Estimated by a model fitted to DFT

{"formula": "F-43m NiMnSb(100) on a F-43m GaAs(100) substrate", "xc": "estimated r2SCAN+rVV10", "remark": "this method failed a lab check: work of separation", "work per unit area to separate the interface into two free surfaces [J m⁻²]": 2.57}